It is well established that the ML-estimated zero-frequency dielectric constant of Mg2In9Ga3Ru4O27 is 15.
Here, Li3S2H2NO7 has an ML-estimated ε_0 of 5.4.